Machine-learning estimates for known or invented materials

We ran ML-r2SCAN+rVV10 with HSE06 band edges on TiAl(101) on YVO4(110) (zircon structure) and found that its electron barrier height is 0.30 eV. When a film of Mg(0001) on KBr(001) (rock salt type) is calculated with ML-r2SCAN+rVV10 with HSE06 band edges, the electron barrier height is 2.21 eV. When CuZn(110) on LiGaO2(100) (β-NaFeO2 structure) is calculated with ML-r2SCAN+rVV10 with HSE06 band edges, the electron barrier height is 1.79 eV. We ran ML-r2SCAN+rVV10 with HSE06 band edges on a film of Mo(110) on SiC(11−20) (4H structure) and found that its electron barrier height is 1.40 eV. When a film of Ru(0001) on TeO<sub>2</sub>(100) (paratellurite type) is calculated with ML-r2SCAN+rVV10 with HSE06 band edges, the electron barrier height is 2.05 eV. We ran ML-r2SCAN+rVV10 with HSE06 band edges on a film of Cd(0001) on AlN(11−20) (wurtzite type) and found that its electron barrier height is 2.71 eV. When a film of Ni(111) on BeO(10−10) (wurtzite type) is calculated with ML-r2SCAN+rVV10 with HSE06 band edges, the electron barrier height is 5.39 eV. We ran ML-r2SCAN+rVV10 with HSE06 band edges on a film of Cr(110) on Sr-terminated SrZrO<sub>3</sub>(101) (orthorhombic perovskite type) and found that its electron barrier height is 1.24 eV. When a film of Rh(111) on MgTiO<sub>3</sub>(10−14) (ilmenite type) is calculated with ML-r2SCAN+rVV10 with HSE06 band edges, the electron barrier height is 1.54 eV. When Rh(001) on SrSnO3(001) (orthorhombic perovskite structure) is calculated with ML-r2SCAN+rVV10 with HSE06 band edges, the electron barrier height is 0.61 eV. We ran ML-r2SCAN+rVV10 with HSE06 band edges on a film of Cu(001) on SrF<sub>2</sub>(110) (fluorite type) and found that its electron barrier height is 3.85 eV. We ran ML-r2SCAN+rVV10 with HSE06 band edges on Zn(0001) on NaTaO3(001) (orthorhombic perovskite structure) and found that its electron barrier height is 0.13 eV. When a film of Co(0001) on ScPO<sub>4</sub>(100) (zircon type) is calculated with ML-r2SCAN+rVV10 with HSE06 band edges, the electron barrier height is 2.21 eV. When a film of K(110) on ZnTiO<sub>3</sub>(0001) (ilmenite type) is calculated with ML-r2SCAN+rVV10 with HSE06 band edges, the electron barrier height is 0.74 eV. When Bi(0001) on YAlO3(001) (orthorhombic perovskite structure) is calculated with ML-r2SCAN+rVV10 with HSE06 band edges, the electron barrier height is 3.82 eV. We ran ML-r2SCAN+rVV10 with HSE06 band edges on a film of Al<sub>3</sub>Sc(111) on ZnF<sub>2</sub>(100) (rutile type) and found that its electron barrier height is 0.99 eV.